## Pb2Pd3Sr (P6/mmm, No. 191), (10-11)-oriented surface
ML-r²SCAN results
work function: 3.79 eV

## As3BGeZn (C222, No. 21), (011)-oriented surface
ML-r²SCAN results
ionization potential: 5.02 eV

## ordered Hf0.5Zr0.5O2 (P-4m2, No. 115), point defect N_O, in the growth environment that most promotes this defect
ML-r2SCAN with HSE06 band edges results
remark: further charges may be stable
formation energy with the Fermi level at midgap: 1.16 eV

## CaN2Zn2 (P-3m1, No. 164), point defect N_i
ML-HSE results
remark: further charges may be stable
(0/-) charge transition level above the VBM: 1.33 eV